Machine-learning estimates

compound	symmetry	functional	density [g/cm³]
P15H	P-1	ML-r2SCAN+rVV10	2.27